Rough figures, taken from calculations and perturbed at random

approximate hybrid DFT (HSE06) gives substitutional boron on the gallium site complexed with substitutional oxygen on the arsenic site in cubic GaAs (remark: the host may rearrange around O_As(-1)) a complex binding energy (isolated defects minus complex) for (B_{Ga}–O_{As})^{-1} from B_{Ga}^{0} + O_{As}^{-1} of 0.65 eV.
approximate hybrid DFT (HSE06) gives Al on Hf's site next to N on O's site in monoclinic HfO2 (P21/c) (remark: Al_Hf–N_O(+4) has rearranged away from the named sites) a complex binding energy (isolated defects minus complex) for (Al_{Hf}–N_{O})^{+4} from Al_{Hf}^{0} + N_{O}^{+4} of 3.36 eV.
approximate hybrid DFT (HSE06) predicts that substitutional germanium on the lanthanum site complexed with substitutional silicon on the lanthanum site in A-type La2O3 has a complex binding energy (isolated defects minus complex) for Fermi level at the host's own trapped hole's level of -0.21 eV.
approximate hybrid DFT (HSE06) predicts that substitutional hafnium on the silicon site complexed with the lithium interstitial in α-quartz SiO2 has a complex binding energy (isolated defects minus complex) for E_F = E_v + E_g/2 of 0.17 eV.
approximate hybrid DFT (HSE06) gives As on Ge's site next to N on O's site in rutile GeO2 (P42/mnm) a complex binding energy (isolated defects minus complex) for (As_{Ge}–N_{O})^{+1} from As_{Ge}^{+1} + N_{O}^{0} of 0.13 eV.
approximate hybrid DFT (HSE06) gives substitutional oxygen on the sulfur site complexed with a tungsten-site vacancy in 2H-WS2 a complex binding energy (isolated defects minus complex) for neutral pair from neutral constituents of 0.9 eV.
approximate hybrid DFT (HSE06) predicts that substitutional nitrogen on the oxygen site complexed with an oxygen-site vacancy in bixbyite In2O3 has a complex binding energy (isolated defects minus complex) for n-type limit, E_F = E_c of 1.27 eV.
approximate hybrid DFT (HSE06) predicts that Ca on Ga's site next to interstitial F in wurtzite GaN (P63mc) (remark: Ca_Ga–F_i(+1) can rearrange into a lower defect; Ca_Ga–F_i can rearrange into a lower defect; F_i can rearrange into a lower defect) has a complex binding energy (isolated defects minus complex) for (Ca_{Ga}–F_{i})^{+1} from Ca_{Ga}^{0} + F_{i}^{+1} of 0.68 eV.
approximate hybrid DFT (HSE06) predicts that substitutional nitrogen on the oxygen site complexed with substitutional nitrogen on the oxygen site in HfZrO4 (Pc, No. 7) (long-range-ordered alloy) has a complex binding energy (isolated defects minus complex) for (N_{O}–N_{O})^{+2} from N_{O}^{+1} + N_{O}^{+1} of 2.62 eV.
approximate hybrid DFT (HSE06) gives C on O's site next to Ga on Al's site in alpha-Al2O3 (R-3c) a complex binding energy (isolated defects minus complex) for neutral pair from neutral constituents of 0.27 eV.
approximate hybrid DFT (HSE06) predicts that substitutional lithium on the zinc site complexed with a zinc-site vacancy in B4 ZnO (remark: Li_Zn probably holds its hole too weakly here) has a complex binding energy (isolated defects minus complex) for (Li_{Zn}–V_{Zn})^{-3} from Li_{Zn}^{-1} + V_{Zn}^{-2} of -0.65 eV.
approximate hybrid DFT (HSE06) predicts that substitutional magnesium on the silicon site complexed with substitutional vanadium on the silicon site in 4H-SiC has a complex binding energy (isolated defects minus complex) for (Mg_{Si}–vanadium_{Si})^{-1} from Mg_{Si}^{-1} + vanadium_{Si}^{0} of 1.31 eV.
approximate hybrid DFT (HSE06) gives substitutional beryllium on the gallium site complexed with substitutional tellurium on the antimony site in zinc blende GaSb (F-43m, No. 216) a complex binding energy (isolated defects minus complex) for n-type limit, E_F = E_c of 0.54 eV.
approximate hybrid DFT (HSE06) gives substitutional lithium on the gallium site complexed with substitutional zirconium on the gallium site in monoclinic Ga2O3 a complex binding energy (isolated defects minus complex) for (Li_{Ga}–Zr_{Ga})^{+1} from Li_{Ga}^{0} + Zr_{Ga}^{+1} of -0.18 eV.
approximate hybrid DFT (HSE06) predicts that Na on Ca's site next to O on F's site in CaF2 (Fm-3m) (remark: the host may rearrange around Na_Ca–O_F(0); the host may rearrange around O_F(+1)) has a complex binding energy (isolated defects minus complex) for (Na_{Ca}–O_{F})^{0} from Na_{Ca}^{-1} + O_{F}^{+1} of 1.09 eV.
approximate hybrid DFT (HSE06) gives aluminum on a lattice site complexed with the nickel interstitial in diamond cubic Si a complex binding energy (isolated defects minus complex) for (Al_{Si}–Ni_{i})^{-1} from Al_{Si}^{-1} + Ni_{i}^{0} of -0.15 eV.
approximate hybrid DFT (HSE06) gives substitutional carbon on the oxygen site complexed with substitutional carbon on the oxygen site in monoclinic ZrO2 (remark: C_O–C_O(+8) has rearranged away from the named sites; C_O–C_O(+8) may not be converged; the host may rearrange around C_O(+4); a level of C_O–C_O may be missing) a complex binding energy (isolated defects minus complex) for (C_{O}–C_{O})^{+8} from C_{O}^{+4} + C_{O}^{+4} of -1.06 eV.
approximate hybrid DFT (HSE06) gives C on N's site next to interstitial O in β-Si3N4 (P63/m) a complex binding energy (isolated defects minus complex) for neutral pair from neutral constituents of 1.64 eV.
approximate hybrid DFT (HSE06) gives substitutional boron on the aluminum site complexed with substitutional germanium on the aluminum site in wurtzite AlN (P63mc, No. 186) a complex binding energy (isolated defects minus complex) for neutral pair from neutral constituents of 0.14 eV.
approximate hybrid DFT (HSE06) predicts that substitutional gallium on the silicon site complexed with substitutional phosphorus on the germanium site in zinc blende SiGe (long-range-ordered alloy) has a complex binding energy (isolated defects minus complex) for neutral pair from neutral constituents of 1.76 eV.
approximate hybrid DFT (HSE06) predicts that S on P's site next to interstitial H in zinc-blende InP (F-43m) has a complex binding energy (isolated defects minus complex) for (S_{P}–H_{i})^{+2} from S_{P}^{+1} + H_{i}^{+1} of -0.78 eV.
approximate hybrid DFT (HSE06) predicts that Cd on Ga's site next to Mg on Ga's site in zinc-blende GaP (F-43m) has a complex binding energy (isolated defects minus complex) for (Cd_{Ga}–Mg_{Ga})^{-2} from Cd_{Ga}^{-1} + Mg_{Ga}^{-1} of -0.57 eV.
approximate hybrid DFT (HSE06) gives substitutional fluorine on the oxygen site complexed with substitutional lithium on the beryllium site in α-BeO a complex binding energy (isolated defects minus complex) for (F_{O}–Li_{Be})^{-2} from F_{O}^{-1} + Li_{Be}^{-1} of -0.06 eV.
approximate hybrid DFT (HSE06) predicts that Be on B's site next to a vacancy of B in cubic BAs (F-43m) has a complex binding energy (isolated defects minus complex) for (Be_{B}–V_{B})^{-1} from Be_{B}^{-1} + V_{B}^{0} of 0.47 eV.